Machine-learning estimates for possibly hypothetical materials.

ML-r2SCAN+rVV10 run on bilayer AlOTe (remark: this method failed a lab check) finished: work of adhesion (Wad) = 0.345 J/m2
ML-r2SCAN+rVV10 run on bilayer Hf5F2Te4 (remark: this method failed a lab check) finished: work of adhesion (Wad) = 0.368 J/m2
ML-r2SCAN+rVV10 run on BL Bi₂Te₂S (remark: this method failed a lab check) finished: work of adhesion (Wad) = 0.289 J/m2
ML-r2SCAN+rVV10 run on bilayer OsIrTe4 (remark: this method failed a lab check) finished: work of adhesion (Wad) = 0.711 J/m2
ML-r2SCAN+rVV10 run on BL TeOCl₂ (remark: this method failed a lab check) finished: work of adhesion (Wad) = 0.249 J/m2
ML-r2SCAN+rVV10 run on bilayer Al2Se5 (group 15) (remark: this method failed a lab check) finished: work of adhesion (Wad) = 0.269 J/m2
ML-r2SCAN+rVV10 run on BL Al₂Te₂S (remark: this method failed a lab check) finished: work of adhesion (Wad) = 0.227 J/m2
ML-r2SCAN+rVV10 run on BL K₂As₄S₃Cl₂ (remark: this method failed a lab check) finished: work of adhesion (Wad) = 0.278 J/m2
ML-r2SCAN+rVV10 run on bilayer VNiTe5 (remark: this method failed a lab check) finished: work of adhesion (Wad) = 0.374 J/m2
ML-r2SCAN+rVV10 run on BL HfOTe (remark: this method failed a lab check) finished: work of adhesion (Wad) = 0.321 J/m2
ML-r2SCAN+rVV10 run on BL Ca₂CuO₂Br₂ (remark: this method failed a lab check) finished: work of adhesion (Wad) = 0.274 J/m2
ML-r2SCAN+rVV10 run on BL CrS (remark: this method failed a lab check) finished: work of adhesion (Wad) = 0.407 J/m2
ML-r2SCAN+rVV10 run on BL Te₃S₂ (remark: this method failed a lab check) finished: work of adhesion (Wad) = 0.311 J/m2
ML-r2SCAN+rVV10 run on BL PdLaSe (remark: this method failed a lab check) finished: work of adhesion (Wad) = 0.402 J/m2
ML-r2SCAN+rVV10 run on BL IrNTe (remark: this method failed a lab check) finished: work of adhesion (Wad) = 0.463 J/m2
ML-r2SCAN+rVV10 run on BL SnGeTe (remark: this method failed a lab check) finished: work of adhesion (Wad) = 0.325 J/m2
ML-r2SCAN+rVV10 run on bilayer WLi2S4 (remark: this method failed a lab check) finished: work of adhesion (Wad) = 0.183 J/m2
ML-r2SCAN+rVV10 run on BL PbO (remark: this method failed a lab check) finished: work of adhesion (Wad) = 0.352 J/m2
ML-r2SCAN+rVV10 run on BL CrP₂S₇ (remark: this method failed a lab check) finished: work of adhesion (Wad) = 0.222 J/m2
ML-r2SCAN+rVV10 run on BL TaLaCl (remark: this method failed a lab check) finished: work of adhesion (Wad) = 0.324 J/m2
ML-r2SCAN+rVV10 run on BL Pd₂SbTe₂ (remark: this method failed a lab check) finished: work of adhesion (Wad) = 0.591 J/m2
ML-r2SCAN+rVV10 run on BL Ta₃TcSe₈ (remark: this method failed a lab check) finished: work of adhesion (Wad) = 0.353 J/m2
ML-r2SCAN+rVV10 run on BL NiInRhS₄ (remark: this method failed a lab check) finished: work of adhesion (Wad) = 0.422 J/m2
ML-r2SCAN+rVV10 run on bilayer NbTe2I2 (remark: this method failed a lab check) finished: work of adhesion (Wad) = 0.238 J/m2
ML-r2SCAN+rVV10 run on BL WSe₂ (remark: this method failed a lab check) finished: work of adhesion (Wad) = 0.350 J/m2
ML-r2SCAN+rVV10 run on BL CoC₄H₂O₄(H₂O)₂ (remark: this method failed a lab check) finished: work of adhesion (Wad) = 0.524 J/m2
ML-r2SCAN+rVV10 run on bilayer TaFeTe4 (remark: this method failed a lab check) finished: work of adhesion (Wad) = 0.360 J/m2
ML-r2SCAN+rVV10 run on bilayer YCrI (remark: this method failed a lab check) finished: work of adhesion (Wad) = 0.281 J/m2
ML-r2SCAN+rVV10 run on bilayer PbF4 (remark: this method failed a lab check) finished: work of adhesion (Wad) = 0.437 J/m2
ML-r2SCAN+rVV10 run on BL Mo₆AgTe₆ (remark: this method failed a lab check) finished: work of adhesion (Wad) = 0.348 J/m2
ML-r2SCAN+rVV10 run on BL ZrTeSe (remark: this method failed a lab check) finished: work of adhesion (Wad) = 0.295 J/m2
ML-r2SCAN+rVV10 run on bilayer NbFeTe3 (remark: this method failed a lab check) finished: work of adhesion (Wad) = 0.336 J/m2